Predictions of a model fitted to DFT for known or invented materials (not first-principles results):

When the (131) surface of NiIn3 in Cmcm is calculated with ML-r2SCAN, the surface energy per unit area is 0.68 J m-2.
We ran ML-r2SCAN on CaLiCsP2O7 in Pmc2_1 and found that its K0 is 46.5 GPa.
When C20H12Cl2HgN2 in P2/c is calculated with ML-r2SCAN+rVV10, the hole eff. mass is 3.6 mₑ.
We ran ML-r2SCAN on GaCu2Y2 in C2/c and found that its enthalpy of formation is -0.42 eV per atom.
We ran ML-r2SCAN on the (311) face of Al3In3SiS8 in P222 and found that its IP is 5.31 eV.
We ran ML-r2SCAN+rVV10 on a neutral Te vacancy (VTe) in Sr4Sb2Te in I-42d (under tellurium-rich conditions) and found that its formation enthalpy is 4.62 eV.
When Cu3In10SiAsS17 in P2_1 is calculated with ML-HSE06 with spin-orbit coupling where it matters, averaged at 300 K, over all directions, the ⟨mh*⟩ (HSE06) is 2.76 mₑ.
We ran ML-r2SCAN+rVV10 with HSE06 band edges on rock salt-type CaO(110) with an Os(0001) overlayer and found that its n-type Schottky barrier is 2.27 eV.
When LiGeGaO4 in I-4 is calculated with ML-r2SCAN (remark: without LO-TO splitting), the highest-frequency Γ mode without LO–TO splitting is 805 cm-1.
When CuScAl3O7 in P21/c is calculated with ML-HSE06, the estimated energy gap is 3.53 eV.
We ran ML-HSE06 with spin-orbit coupling where it matters, averaged at 300 K, over all directions on ZnMgS2 in Pna2_1 and found that its ⟨mh*⟩ (HSE06) is 1.43 mₑ.
When melt-quenched amorphous 61.7ZnO·16GeO2·16WO3·6.4Al2O3 is calculated with ML-r2SCAN+rVV10 (remark: a learned potential made the glass), the E is 78 GPa.